Neural-network predictions for real and hypothetical materials (not calculations).

formula, symmetry, functional, estimated energy gap [eV]
La5BiSb7, Pmmn, an ML model of an optimally tuned hybrid, 0.14
CaMgNiF6, P-31c, ML-DFT-HSE06, 6.75